Approximate values: calculated results with some random noise added.

We report the approximate DFT-r2SCAN interfacial segregation energy relative to bulk In₀.₅Al₀.₅As for C_As or C_P at the In₀.₅Al₀.₅As/InP(001) interface (0.72 x 10^14 cm^-2) as about 0.13 eV.
Method: approximate DFT-HSE06; property: interfacial segregation energy relative to bulk GaN; structure: Te in place of N at the interface of Al0.25Ga0.75N on GaN(0001) (2.85×10¹⁴ per cm²); value: 0.02 eV.
Applied to substitutional Sb on the N site at the In₀.₂₅Ga₀.₇₅N/GaN(0001) interface (2.85 x 10^14 cm^-2), approximate DFT-HSE06 gives the interfacial segregation energy relative to bulk In₀.₂₅Ga₀.₇₅N as about -0.16 eV.
In this work, the interfacial segregation energy relative to bulk Al₀.₅Ga₀.₅As for Mg_Al or Mg_Ga at the Al₀.₅Ga₀.₅As/GaAs(001) interface (1.56 x 10^14 cm^-2) at the approximate DFT-r2SCAN level is about -0.1 eV.
Note that the approximate DFT-r2SCAN energy of segregation from the silicon interior to the interface for the O interstitial at the interface between Si₀.₅Ge₀.₅ and the Si(001) substrate (0.84 x 10^14 cm^-2) (remark: the alloy is an ordered stand-in) is about -0.11 eV.
Using approximate DFT-HSE06, we find that the interfacial segregation energy relative to bulk AlN for Se in place of N at the interface of AlN on GaN(0001) (2.85×10¹⁴ per cm²) is -0.7 eV.
Approximate DFT-r2SCAN predicts the energy of segregation from the germanium interior to the interface for Sb in place of Ge or Si at the interface of Ge on Si(110) (0.8×10¹⁴ per cm²) to be about -0.08 eV.
The approximate DFT-r2SCAN data give the interfacial segregation energy relative to bulk InP for C_As or C_P at the In₀.₅Ga₀.₅As/InP(001) interface (0.72 x 10^14 cm^-2) as -0.23 eV.
Modelling Cd_Ga or Cd_In at the In₀.₂₅Ga₀.₇₅As/GaAs(001) interface (1.56 x 10^14 cm^-2) with approximate DFT-HSE06, one finds that the interfacial segregation energy relative to bulk GaAs is about -0.32 eV.
In the approximate DFT-HSE06 description of B in place of Ge or Si at the interface of Ge on Si(110) (1.59×10¹⁴ per cm²), the energy of segregation from the germanium interior to the interface is 0.14 eV.
Here the interfacial segregation energy relative to bulk Al₀.₅Ga₀.₅As for Ge_Al or Ge_Ga at the Al₀.₅Ga₀.₅As/GaAs(001) interface (1.56 x 10^14 cm^-2) is given by approximate DFT-r2SCAN as 0.0 eV.
In this work, the interfacial segregation energy relative to bulk Si₀.₅Ge₀.₅ for an interfacial B_Ge or B_Si defect in the Si₀.₅Ge₀.₅/Si(111) heterostructure (1.95 x 10^14 cm^-2) (remark: the alloy is an ordered stand-in) at the approximate DFT-HSE06 level is about 0.2 eV.
At the approximate DFT-r2SCAN level, the interfacial segregation energy relative to bulk Si₀.₇₅Ge₀.₂₅ for S in place of Ge or Si at the interface of Si0.75Ge0.25 on Si(110) (1.19×10¹⁴ per cm²) (remark: the alloy is an ordered stand-in) is about 0.04 eV.
Method: approximate DFT-r2SCAN; property: interfacial segregation energy relative to bulk AlAs; structure: substitutional Se on the As site at the AlAs/GaAs(001) interface (0.78 x 10^14 cm^-2); value: 0.08 eV.
If you need the energy of segregation from the silicon interior to the interface for an interfacial Sb_Ge or Sb_Si defect in the Si₀.₅Ge₀.₅/Si(111) heterostructure (1.95 x 10^14 cm^-2) (remark: the alloy is an ordered stand-in), approximate DFT-r2SCAN gives 0.0 eV.
